These calculated values have been blurred a little, so none is exact.

What does approximate HSE06 give for the metastable (-/2-) CTL above the VBM of the Sc_Hf–Ta_Hf center in HfZrO4 (Pc, an ordered alloy)? 5.01 eV.
Going by approximate r²SCAN+rVV10 with HSE06 band edges, the VBM of InGa3N4 relative to ZnO for monoclinic InGa3N4(010) [wurtzite (11-20)]/hexagonal zinc oxide (11-20) should be 0.74 eV.
Property: segregation energy normalized by the number of defects; system: a Σ3(112) grain boundary in Rh with S at interstitial site 1 and Cl at interstitial site 3; approximate r²SCAN (VASP, on a learned potential's structure, coarse mesh) value: -1.35 eV.
Turning to the ruthenium aluminide (110)/BaO-terminated cubic perovskite-type barium zirconate (001) interface (remark: this method failed a lab check: a work of adhesion's change between two substrates), the approximate r²SCAN+rVV10 interfacial work of separation amounts to 1.18 J m⁻².
In this work, the (0/-) CTL below the CBM for the Zn_Si–Ni_i center in diamond cubic Si (Fd-3m) at the approximate HSE06 level is 0.80 eV.
Property: electron barrier height shift; system: a-Ti0.33(Si,Ge)0.67/Si0.5Ge0.5 contact sample #4 with Si-site B (plane 1, site #2, neighbors 2 × Ti, 2 × Ge, 2 × Si); approximate HSE06 with spin–orbit coupling value: 0.10 eV.
The short answer is that the approximate r2SCAN segregation energy normalized by the number of defects for a Σ13(510) grain boundary in Mo with C in hole 1 is about -2.25 eV.
In this work, the Schottky barrier Φp for the niobium carbide–cadmium selenide (000-1) interface (remark: this method failed a lab check: a barrier's change between two contacts on one III–V crystal; this method failed a lab check: a barrier's change between two nitrides or other such compounds on Si or Ge) at the approximate r²SCAN with HSE06 band edges level is 0.77 eV.
The approximate HSE06 value of the segregation energy relative to bulk silicon for an interfacial N_Ge or N_Si defect in the Si0.5Ge0.5/Si(001) heterostructure (1.69×10¹⁴ per cm²) (remark: another sort of site lies lower; the alloy is an ordered stand-in) is -0.16 eV.
In this work, the pair binding energy (neutral defects, positive if bound) for the N_P–V_Ga center in cubic GaP (remark: N_P–v_Ga can rearrange into a lower defect; v_Ga can rearrange into a lower defect) at the approximate HSE06 level is 0.13 eV.
